Surrogate-model predictions (not simulated directly)

| compound | symmetry | case | functional | lattice thermal conductivity without isotope scattering [W/(m·K)] |
|---|---|---|---|---|
| Sr$_2$MoB$_2$O$_6$ | C2/m | for T = 300 K | ML-r2SCAN+U | 3.4 |